tetragonal Cr4CoNiPt18 (space group P4/nmm) was studied in ML-r2SCAN, where its elastic constant (C44) equals 110.1 GPa. Within ML-r2SCAN, trigonal V10Sb6P (space group P-31m) is found to have an elastic constant (C44) of 68.7 GPa. Within ML-r2SCAN, hexagonal Ca15Cu (space group P-6m2) is found to have an elastic constant (C44) of 9.2 GPa. monoclinic MnAlCo4Os2Rh2 (space group Cm) was studied in ML-r2SCAN, where its elastic constant (C44) equals 125.0 GPa.